# Properties predicted by machine learning for possibly hypothetical materials (not calculations)

We ran ML-r2SCAN+rVV10 on orthorhombic SrRuO₃(100)/tetragonal Na₂HgO₂(001) (remark: this method failed a lab check) and found that its work of separation is 0.84 J/m².
We ran ML-r2SCAN+rVV10 with HSE06 band edges on Pd(001)/NaCl(001) and found that its electron barrier is 2.88 eV.